Estimates, from a fitted model

For each compound: ML-estimated band gap [eV]; ML-estimated Debye temperature θ_D [kelvins]; ML-estimated total thermal conductivity [W/m·K]
Ti0.99Fe0.01O2: 3.16, 760, 7.5
Nb₆PSb₃O₂₅: 3.57, 450, 2.46
K₂Cd₃B₁₆O₂₈: 4.51, 520, 4.00
Co₃AsSe₄Br: 1.34, 210, 2.26
Ag₃SbS₄: 1.47, 180, 0.487
Tb0.75Nd2.25GaFeS7: 1.32, 280, 1.07
CsTi₂GeH₃O₈: 3.66, 390, 1.49
Ge₀.₂Te₀.₁₆Pb₀.₈Se₀.₈₄: 0.36, 170, 0.53
Tb2CrZnS6 (Pnma): 1.54, 310, 1.11
lithium manganese sodium oxide (Li₂MnNaO₄): 1.93, 510, 2.83
HoNbO3: 1.31, 440, 4.09
CsCeAs2S6: 2.08, 190, 0.73
scandium niobium selenide (Sc₀.₂₄Nb₀.₇₆Se₃): 0.74, 220, 1.16
Cd0.2Ga0.8Sb0.9Te0.1: 0.66, 240, 4.62
AsBrO: 3.47, 170, 1.82
monoclinic K₀.₂₅Zn₀.₇₅PS₃ (C2/m): 3.19, 230, 1.34
Cs2HfCu2HgSe6: 1.23, 160, 0.396
beryllium zinc nitride (Be₀.₆Zn₂.₄N₂): 1.96, 490, 7.1
Pr₆P₃S₄Cl: 1.41, 280, 1.64
KSbTe2: 0.50, 160, 0.80
Co2.95Sc0.05O4: 1.54, 540, 10.7
monoclinic RbLaGeS₄ (P2₁): 3.43, 210, 1.03
TiS₂O₆: 3.15, 320, 2.68
AlZn2AgS4 (I-42m): 3.21, 310, 1.89
RbTa₃Se₂O₁₂: 3.93, 310, 2.03
rhombohedral chromium iron oxide (Cr₀.₅Fe₁.₅O₃) (R3̄c): 1.85, 590, 8.2
ErTl0.96K0.04S2: 2.04, 210, 1.16
Ag₂GeSe₁.₆S₁.₄: 1.53, 180, 0.218
Cs₃Mo₅P₅O₂₇: 1.87, 330, 2.59
H₃SrMnN₃: 1.76, 390, 3.28
AgSn₀.₃Sb₀.₇Se₂: 0.75, 180, 0.356
cadmium gallium silver oxide (Cd₂GaAgO₄): 1.82, 240, 4.05